# Approximate values from a learned model for known or invented materials

According to ML-r²SCAN, GaZn14Sn [Amm2] has a unscreened plasma energy of free electrons of 7.38 eV.